Approximate values: calculated results with some random noise added.

The vacancy formation energy for migration of the Ag$_{Rh}$–Vac$_{Rh}$ pair in metallic rhodium, according to approximate r2SCAN, is about 2.2 eV.
The short answer is that the approximate HSE06 binding energy (positive if they attract) (S_P(+1) + Si_In(+1) + e⁻ → S_P–Si_In(+1)) for S on P's site next to Si on In's site in zinc-blende InP (F-43m) is about -0.1 eV.
For the metastable transition level above valence band (-2/-3) of the H$_{i}$–Sn$_{Hf}$ complex in monoclinic hafnium dioxide (P2$_{1}$/c), approximate HSE06 yields about 4.17 eV.
Modelling Sn migration by the interstitial mechanism in Ga2O3 (C2/m, β-phase, charge +2) with approximate HSE06, one finds that the migration barrier (along [0 1 0]) is 0.54 eV.
The approximate HSE06 result for the top of the highest hop in which the guest moves of migration of the S$_{O}$–Vac$_{O}$ pair in lanthanum(III) oxide (P$\bar{3}$m1, hexagonal, neutral) (remark: At the highest saddle the closed shell isn't the lowest electronic state; In r2SCAN a state with 2 unpaired electrons is lower at the lowest form or the saddle, and no path was calculated in it) is about 3.1 eV.
The value we adopt for the approximate r2SCAN binding energy (positive if they attract) (Cl_O(+1) + Si_Zn(+2) → Cl_O–Si_Zn(+3)) of the Si$_{Zn}$–Cl$_{O}$ complex in zinc(II) oxide is about -1.5 eV.
The approximate r2SCAN data give the migration barrier (within the (0 0 1) plane) for migration of the F$_{N}$–Vac$_{N}$ pair in gallium(III) nitride (+3 charge state) (remark: The guest and the vacancy have formal charges of one sign, so they may repel, and be kept together only by the definition) as about 3.61 eV.
Question: For the Ge/Si(110) heterojunction with Cl incorporated interstitially at the interface (impurity sheet density 1.59×10¹⁴ cm⁻²) (remark: another sort of site lies lower), what is the partition energy (inside Ge less inside Si) in approximate HSE06? Answer: about -0.20 eV.
Approximate HSE06 | the P$_{Si}$–P$_{Si}$ complex in zirconium orthosilicate (I4$_{1}$/amd) (remark: some electrons of P_Si–P_Si(-4) may be the host's own; P_Si–P_Si(-4) may not be converged) | metastable transition level below conduction band (-3/-4) | 0.58 eV
Estimated binding energy (positive if they attract) (Fermi level at the host's own trapped electron's level) for the Y$_{Zr}$–Y$_{Zr}$ complex in zircon-type ZrSiO$_{4}$ (approximate HSE06): about -0.6 eV.
Applied to the GeS/PtSSe vdW heterojunction (remark: this method failed a lab check: barrier for holes), approximate r2SCAN+rVV10 with HSE06 band edges gives the hole barrier from the lower sheet into the upper as about -0.42 eV.
With approximate r2SCAN, the vacancy formation energy for migration of the Pd$_{Ta}$–Vac$_{Ta}$ pair in tantalum metal (Im$\bar{3}$m, bcc) is 3.3 eV.
Evaluating the valence offset (film less substrate) for a Si (110) (Fd$\bar{3}$m)/CuGaSe$_{2}$ (110) (I$\bar{4}$2d) heterostructure with approximate r2SCAN+rVV10 with HSE06 band edges gives 0.51 eV.
With the approximate HSE06 functional, the binding energy (positive if they attract) (between neutral defects) for the Zn$_{Ga}$–Cl$_{O}$ complex in β-gallia works out to 4.47 eV.
